Estimated by a model fitted to DFT

Formula & Method & Ideal work of separation [J m-2] \\
\hline
Fm-3m LaBi(100) on Fd-3m LiGa(110) & surrogate r2SCAN+rVV10 & 0.9 \\